# Predictions of a model fitted to DFT for materials that may not exist

Formula & Theory & Remark & Electron barrier from the first layer into the second [eV] \\
\hline
YInO$_3$/LaAl$_{0.5}$Sc$_{0.5}$O$_3$ (substrate: Ba$_{0.5}$Sr$_{0.5}$Sn$_{0.25}$Ge$_{0.75}$O$_3$(001)) & an ML model of a dielectric-dependent hybrid + SOC & this method failed a lab check & 1.25 \\
Sr$_{0.5}$Pb$_{0.5}$Zr$_{0.75}$Ti$_{0.25}$O$_3$/SrSnO$_3$ (substrate: LaScO$_3$(001)) & an ML model of a dielectric-dependent hybrid + SOC & this method failed a lab check & -0.73 \\
β-AlGaO$_3$/β-Al$_{0.75}$In$_{0.25}$GaO$_3$ (substrate: β-Al$_{0.25}$Ga$_{1.75}$O$_3$(010)) & an ML model of a dielectric-dependent hybrid + SOC & this method failed a lab check & -0.60 \\
KTaO$_3$/SrSnO$_3$ (substrate: Sr$_{0.5}$Pb$_{0.5}$HfO$_3$(001)) & an ML model of a dielectric-dependent hybrid + SOC & this method failed a lab check & -0.03 \\
β-AlIn$_{0.25}$Ga$_{0.75}$O$_3$/β-(Al$_{0.75}$Ga$_{0.25}$)$_2$O$_3$ (substrate: β-Al$_{0.75}$Ga$_{1.25}$O$_3$(010)) & an ML model of a dielectric-dependent hybrid + SOC & this method failed a lab check & 0.95 \\
Ba$_{0.5}$Sr$_{0.5}$Zr$_{0.5}$Sn$_{0.5}$O$_3$/Ba$_{0.5}$Pb$_{0.5}$Zr$_{0.5}$Hf$_{0.5}$O$_3$ (substrate: Ba$_{0.5}$Pb$_{0.5}$Zr$_{0.5}$Hf$_{0.5}$O$_3$(001)) & an ML model of a dielectric-dependent hybrid + SOC & this method failed a lab check & -1.09 \\
β-(Al$_{0.25}$Ga$_{0.75}$)$_2$O$_3$/β-(Al$_{0.625}$Ga$_{0.375}$)$_2$O$_3$ (substrate: β-Al$_{1.25}$In$_{0.5}$Ga$_{0.25}$O$_3$(−201)) & an ML model of a dielectric-dependent hybrid + SOC & this method failed a lab check & 0.68 \\
SrZr$_{0.5}$Ti$_{0.5}$O$_3$/K$_{0.5}$Na$_{0.5}$SbO$_3$ (substrate: KNb$_{0.25}$Sb$_{0.75}$O$_3$(001)) & an ML model of a dielectric-dependent hybrid + SOC & this method failed a lab check & -2.91 \\
AgNbO3/PbHf0.25Ti0.75O3 on PbSnO3(001) & an ML model of a dielectric-dependent hybrid + SOC & this method failed a lab check & 0.40 \\
Ba$_{0.5}$Pb$_{0.5}$TiO$_3$/PbHfO$_3$ (substrate: KNbO$_3$(001)) & an ML model of a dielectric-dependent hybrid + SOC & this method failed a lab check & 0.39 \\
β-AlGaO$_3$/β-Al$_{0.25}$In$_{0.5}$Ga$_{1.25}$O$_3$ (substrate: β-Ga$_2$O$_3$(001)) & an ML model of a dielectric-dependent hybrid + SOC & this method failed a lab check & -1.09 \\
β-AlGaO$_3$/β-AlIn$_{0.25}$Ga$_{0.75}$O$_3$ (substrate: β-AlGaO$_3$(010)) & an ML model of a dielectric-dependent hybrid + SOC & this method failed a lab check & -0.57 \\